- Ba8Bi5N (I-4): ML-r2SCAN+rVV10 modulus of rigidity 13.0 GPa
- La3In (P4/mmm): ML-DFT (r2SCAN) modulus of rigidity 19.8 GPa
- MgAg6Mn3 (P21/m), (31-1) surface: ML-DFT (r2SCAN) electron work function 4.22 eV
- WNbTaP6 (P-6m2): ML-DFT (r2SCAN) formation energy per atom -0.61 eV per atom
- melt-quenched amorphous Ge0.79H0.21 (density 2.238 g/cm³): ML-DFT (r2SCAN) (remark: a learned potential made the glass) static relative permittivity εr 19.6
- Li4Sc3Zr7Ir8Pt3Sn6Sb4 (Cm): ML-DFT (r2SCAN) predicted Eg 0.76 eV
- Ga2O3 (Pbcn), Mg substitutional on Ga, in the growth that favours it most: ML-r2SCAN with HSE06 band edges (remark: further charges may be stable) midgap formation energy 1.33 eV
- Na2VHO2 (C2/m): ML-r2SCAN+U (remark: without LO-TO splitting) top zone-centre optical mode 1296 cm^-1
- SeGe2S4 (P42/mbc): ML-DFT (r2SCAN) static dielectric constant κ 7.6
- In0.1875Ga0.8125As0.0625Sb0.9375/AlxGa1−xSb (x = 0.1875) heterojunction on GaSb(001): ML-HSE06 + spin-orbit coupling (remark: this method failed a lab check) valence band step from Al0.1875Ga0.8125Sb to In0.1875Ga0.8125As0.0625Sb0.9375 0.11 eV
- Hf2TiNi6Ge4B2 (P3m1): ML-DFT (PBEsol) predicted Eg 0.00 eV
- melt-quenched amorphous WO3-doped SiO2 (5 mol% WO3): ML-r2SCAN+rVV10 (remark: a learned potential made the glass) density 2.45 g/cm³
- Sn7Cu2Te2 (Imm2): ML-revTPSS predicted Eg 0.00 eV
- (110)-oriented Ti5VC3 surface (Cmmm): ML-DFT (r2SCAN) electron work function 3.55 eV
- V2IrPt9 (P4/mmm): ML-DFT (r2SCAN) intraband plasma frequency 4.06 eV
- 1L-WSi2N4 on an Ag(111) electrode: ML-r2SCAN+rVV10 with HSE06 band edges (remark: this method failed a lab check) φBn 0.67 eV
- K0.5Na0.5Ta0.75Nb0.25O3/LaGaxSc1−xO3 (x = 0.25) heterojunction on BaTi0.25Ge0.75O3(001): an ML model of a dielectric-dependent hybrid + spin-orbit coupling (remark: this method failed a lab check) valence band step from LaGa0.25Sc0.75O3 to K0.5Na0.5Ta0.75Nb0.25O3 -0.11 eV
- Cu11Ge6 (C222), (010) surface: ML-DFT (r2SCAN) surface energy γ 0.84 J/m²
- LiPaGeS4 (Imma): ML-DFT (r2SCAN) isotopically pure average lattice thermal conductivity at 300 K (r2SCAN, BTE) 1.67 W/m·K
- Sr3Sc2O6 (I4/mmm): ML-DFT (r2SCAN) average electron effective mass 1.09 m0
- Li2Fe3N3 (P1): ML-DFT (r2SCAN) r2SCAN high-frequency relative permittivity 14.2
- U3NbC4 (Pm-3m): ML-r2SCAN+rVV10 bulk modulus 211 GPa
- (210)-oriented ZrGe surface (P213): ML-DFT (r2SCAN) electron work function 4.04 eV
- Na5WO6 (C2/m): ML-DFT (r2SCAN) formation energy per atom -1.95 eV per atom
- amorphous Fe60P16B24: ML-DFT (r2SCAN) (remark: a learned potential made the glass; the modulus is about 15% above a fully relaxed glass's) Young's modulus 183 GPa
- ReGe (Cmcm): ML-DFT (r2SCAN) predicted Eg 0.00 eV
- In2Sn9Sb8As3 (Immm): ML-r2SCAN+rVV10 modulus of rigidity 30.2 GPa
- Cs2TeSeS2 (C2/m): ML-r2SCAN+rVV10 average electron effective mass 0.98 m0
- 1L-SnO on a Pt(110) electrode: ML-r2SCAN+rVV10 with HSE06 band edges (remark: this method failed a lab check) φBn 2.16 eV
- melt-quenched amorphous Se78S19Ga3: ML-r2SCAN+D3 (remark: a learned potential made the glass) predicted energy gap excluding band tails 1.63 eV
- TmFe2Te4 (P-3m1): ML-r2SCAN+rVV10 (remark: without LO-TO splitting) top zone-centre optical mode 223 cm^-1
- (11-20)-oriented GeTi2O6 surface (R3): ML-DFT (r2SCAN) VBM depth below vacuum 8.04 eV